Task: estimate the ML-r2SCAN meta-GGA result for VY3Zn2 [P4/mmm].
Answer: unscreened Drude plasma frequency ħω_p 2.65 eV

Q: What does ML-r2SCAN meta-GGA give for Ge₂Ag(BO₃)₂ [C2/m]?
A: The electron effective mass for density of states calculations is 4.2 mₑ.

Q: What does ML-r²SCAN+U give for Ni₂AcRhO₆ [R3]?
A: The bulk/shear modulus ratio is 2.52.

Q: What does ML-r2SCAN meta-GGA give for Tb₃AuSnS₇ [P2] (remark: 4f levels left out)?
A: The estimated dE_g/d ln V is 0.05 eV.

Q: What does ML-r2SCAN meta-GGA give for SrRuIn4 [Cmcm]?
A: The real part of the dielectric function at 633 nm is -7.7.

Q: What does ML-r2SCAN meta-GGA give for Mg₃Rh₂PdSn₃ [P6̄2m]?
A: The imaginary part of the interband dielectric function at 2 eV is 13.6.

Q: What does ML-r²SCAN+U+rVV10 give for YInCuAgF₆ [P2₁/c]?
A: The saturation magnetic polarisation Js is 0.016 T.

Q: What does ML-r2SCAN meta-GGA give for ZnIn₅ [Cmmm]?
A: The stiffness matrix element C66 is 5.1 GPa.

Q: What does ML-r2SCAN meta-GGA give for CaTi₂Co₄Pt [P6̄m2]?
A: The density is 7.71 g/cm^3.

Q: What does ML-r²SCAN+U give for Li2Nb3Cu4O11 [R3]?
A: The net magnetization is 0.047 μB/atom.

Task: estimate the ML-r2SCAN meta-GGA result for Y₂Er₂Co₁₅PtN₂ [R3̄].
Answer: crystal binding energy relative to isolated atoms 5.01 eV atom⁻¹

Task: estimate the ML-r²SCAN+rVV10 result for amorphous germanium-silicon-antimony-tellurium (23 at.% Ge, 27 at.% Si, 11 at.% Sb and 39 at.% Te) (remark: a learned potential made the glass).
Answer: mean number of nearest neighbours 3.1